PbHfxTi1−xO3 (x = 0.75)/PbSnO3 heterostructure on PbZr0.5Sn0.5O3(001) | an ML model of a dielectric-dependent hybrid with spin–orbit coupling (remark: this method failed a lab check) | hole barrier from PbHf0.75Ti0.25O3 into PbSnO3: 0.29 eV
AgSbO3/KTaxSb1−xO3 (x = 0.5) heterostructure on KTaO3(001) | an ML model of a dielectric-dependent hybrid with spin–orbit coupling (remark: this method failed a lab check) | hole barrier from AgSbO3 into KTa0.5Sb0.5O3: 1.10 eV
KTaxNb1−xO3 (x = 0.75)/SrSnxTi1−xO3 (x = 0.5) heterostructure on Ba0.5Pb0.5SnO3(001) | an ML model of a dielectric-dependent hybrid with spin–orbit coupling (remark: this method failed a lab check) | hole barrier from KTa0.75Nb0.25O3 into SrSn0.5Ti0.5O3: 0.30 eV
BiScO3/BaZr0.5Sn0.5O3 on LaSc0.25In0.75O3(001) | an ML model of a dielectric-dependent hybrid with spin–orbit coupling (remark: this method failed a lab check) | hole barrier from BiScO3 into BaZr0.5Sn0.5O3: 1.10 eV
NaTaO3/K0.5Ag0.5TaO3 on SrTiO3(001) | an ML model of a dielectric-dependent hybrid with spin–orbit coupling (remark: this method failed a lab check) | hole barrier from NaTaO3 into K0.5Ag0.5TaO3: -0.60 eV
β-Al0.5In0.5GaO3/β-Al0.75Ga1.25O3 on β-AlIn0.25Ga0.75O3(−201) | an ML model of a dielectric-dependent hybrid with spin–orbit coupling (remark: this method failed a lab check) | hole barrier from β-Al0.5In0.5GaO3 into β-Al0.75Ga1.25O3: 0.54 eV
KxAg1−xSbO3 (x = 0.5)/SrHfxTi1−xO3 (x = 0.5) heterostructure on SrTiO3(001) | an ML model of a dielectric-dependent hybrid with spin–orbit coupling (remark: this method failed a lab check) | hole barrier from K0.5Ag0.5SbO3 into SrHf0.5Ti0.5O3: 0.59 eV
SrxCa1−xSnO3 (x = 0.5)/BaxPb1−xTiO3 (x = 0.5) heterostructure on SrZr0.25Sn0.75O3(001) | an ML model of a dielectric-dependent hybrid with spin–orbit coupling (remark: this method failed a lab check) | hole barrier from Sr0.5Ca0.5SnO3 into Ba0.5Pb0.5TiO3: -1.54 eV
SrxPb1−xSnO3 (x = 0.5)/LaScO3 heterostructure on PbTiO3(001) | an ML model of a dielectric-dependent hybrid with spin–orbit coupling (remark: this method failed a lab check) | hole barrier from Sr0.5Pb0.5SnO3 into LaScO3: 0.49 eV
YScO3/BaTiO3 on Y0.5Bi0.5ScO3(001) | an ML model of a dielectric-dependent hybrid with spin–orbit coupling (remark: this method failed a lab check) | hole barrier from YScO3 into BaTiO3: -0.26 eV
PbHfxGe1−xO3 (x = 0.75)/SrZrO3 heterostructure on LaScO3(001) | an ML model of a dielectric-dependent hybrid with spin–orbit coupling (remark: this method failed a lab check) | hole barrier from PbHf0.75Ge0.25O3 into SrZrO3: 1.23 eV
Ba0.5Pb0.5ZrO3/LaScO3 on LaInO3(001) | an ML model of a dielectric-dependent hybrid with spin–orbit coupling (remark: this method failed a lab check) | hole barrier from Ba0.5Pb0.5ZrO3 into LaScO3: 0.48 eV
PbZrxSn1−xO3 (x = 0.25)/PbSnO3 heterostructure on Sr0.5Pb0.5Hf0.75Ge0.25O3(001) | an ML model of a dielectric-dependent hybrid with spin–orbit coupling (remark: this method failed a lab check) | hole barrier from PbZr0.25Sn0.75O3 into PbSnO3: 0.07 eV
NaNbxSb1−xO3 (x = 0.25)/K0.5Na0.5Ta0.25Nb0.75O3 heterostructure on LaAl0.25Sc0.75O3(001) | an ML model of a dielectric-dependent hybrid with spin–orbit coupling (remark: this method failed a lab check) | hole barrier from NaNb0.25Sb0.75O3 into K0.5Na0.5Ta0.25Nb0.75O3: -0.45 eV
BaGeO3/SrHfO3 heterostructure on BaTiO3(001) | an ML model of a dielectric-dependent hybrid with spin–orbit coupling (remark: this method failed a lab check) | hole barrier from BaGeO3 into SrHfO3: 0.55 eV
BaZrxTi1−xO3 (x = 0.5)/BaHfxSn1−xO3 (x = 0.75) heterostructure on SrSnO3(001) | an ML model of a dielectric-dependent hybrid with spin–orbit coupling (remark: this method failed a lab check) | hole barrier from BaZr0.5Ti0.5O3 into BaHf0.75Sn0.25O3: 0.40 eV
β-Al0.5Ga1.5O3/β-Al0.25In0.25Ga1.5O3 on β-Al0.75In0.5Ga0.75O3(−201) | an ML model of a dielectric-dependent hybrid with spin–orbit coupling (remark: this method failed a lab check) | hole barrier from β-Al0.5Ga1.5O3 into β-Al0.25In0.25Ga1.5O3: -0.06 eV
β-(AlxGa1−x)2O3 (x = 0.625)/β-Al0.25In0.25Ga1.5O3 heterostructure on β-Al0.75Ga1.25O3(010) | an ML model of a dielectric-dependent hybrid with spin–orbit coupling (remark: this method failed a lab check) | hole barrier from β-Al1.25Ga0.75O3 into β-Al0.25In0.25Ga1.5O3: -0.11 eV
β-Al1.25In0.25Ga0.5O3/β-In0.25Ga1.75O3 on β-Ga2O3(010) | an ML model of a dielectric-dependent hybrid with spin–orbit coupling (remark: this method failed a lab check) | hole barrier from β-Al1.25In0.25Ga0.5O3 into β-In0.25Ga1.75O3: -0.10 eV
β-Al0.75Ga1.25O3/β-Al0.25In0.5Ga1.25O3 on β-Ga2O3(001) | an ML model of a dielectric-dependent hybrid with spin–orbit coupling (remark: this method failed a lab check) | hole barrier from β-Al0.75Ga1.25O3 into β-Al0.25In0.5Ga1.25O3: -0.24 eV
β-AlIn0.25Ga0.75O3/β-Al1.25In0.5Ga0.25O3 on β-Al0.5Ga1.5O3(001) | an ML model of a dielectric-dependent hybrid with spin–orbit coupling (remark: this method failed a lab check) | hole barrier from β-AlIn0.25Ga0.75O3 into β-Al1.25In0.5Ga0.25O3: -0.08 eV
BaHfxGe1−xO3 (x = 0.5)/Ba0.5Pb0.5Sn0.5Ti0.5O3 heterostructure on SrSnO3(001) | an ML model of a dielectric-dependent hybrid with spin–orbit coupling (remark: this method failed a lab check) | hole barrier from BaHf0.5Ge0.5O3 into Ba0.5Pb0.5Sn0.5Ti0.5O3: -0.66 eV
AgNbO3/CaZrxSn1−xO3 (x = 0.25) heterostructure on AgNbO3(001) | an ML model of a dielectric-dependent hybrid with spin–orbit coupling (remark: this method failed a lab check) | hole barrier from AgNbO3 into CaZr0.25Sn0.75O3: 1.49 eV
SrHfxTi1−xO3 (x = 0.75)/PbZrxHf1−xO3 (x = 0.5) heterostructure on KNbO3(001) | an ML model of a dielectric-dependent hybrid with spin–orbit coupling (remark: this method failed a lab check) | hole barrier from SrHf0.75Ti0.25O3 into PbZr0.5Hf0.5O3: -1.03 eV
YScO3/LaAlxSc1−xO3 (x = 0.5) heterostructure on BaZrO3(001) | an ML model of a dielectric-dependent hybrid with spin–orbit coupling (remark: this method failed a lab check) | hole barrier from YScO3 into LaAl0.5Sc0.5O3: 0.04 eV
β-(AlxIn1−x)2O3 (x = 0.75)/β-Al0.75In0.5Ga0.75O3 heterostructure on β-Al1.25Ga0.75O3(001) | an ML model of a dielectric-dependent hybrid with spin–orbit coupling (remark: this method failed a lab check) | hole barrier from β-Al1.5In0.5O3 into β-Al0.75In0.5Ga0.75O3: -0.37 eV
β-(AlxGa1−x)2O3 (x = 0.75)/β-AlInxGa1−xO3 (x = 0.25) heterostructure on β-AlIn0.25Ga0.75O3(001) | an ML model of a dielectric-dependent hybrid with spin–orbit coupling (remark: this method failed a lab check) | hole barrier from β-Al1.5Ga0.5O3 into β-AlIn0.25Ga0.75O3: -0.16 eV
BaSnO3/BiInO3 heterostructure on SrTiO3(001) | an ML model of a dielectric-dependent hybrid with spin–orbit coupling (remark: this method failed a lab check) | hole barrier from BaSnO3 into BiInO3: -1.53 eV
NaNbO3/LaAlO3 heterostructure on KTaO3(001) | an ML model of a dielectric-dependent hybrid with spin–orbit coupling (remark: this method failed a lab check) | hole barrier from NaNbO3 into LaAlO3: 0.05 eV
β-Al1.25In0.25Ga0.5O3/β-AlxIn1−xGaO3 (x = 0.75) heterostructure on β-AlGaO3(010) | an ML model of a dielectric-dependent hybrid with spin–orbit coupling (remark: this method failed a lab check) | hole barrier from β-Al1.25In0.25Ga0.5O3 into β-Al0.75In0.25GaO3: -0.18 eV
SrxCa1−xSnO3 (x = 0.5)/PbTiO3 heterostructure on LaAl0.75Ga0.25O3(001) | an ML model of a dielectric-dependent hybrid with spin–orbit coupling (remark: this method failed a lab check) | hole barrier from Sr0.5Ca0.5SnO3 into PbTiO3: -1.99 eV
CaxPb1−xZrO3 (x = 0.5)/PbSnO3 heterostructure on BiScO3(001) | an ML model of a dielectric-dependent hybrid with spin–orbit coupling (remark: this method failed a lab check) | hole barrier from Ca0.5Pb0.5ZrO3 into PbSnO3: 0.51 eV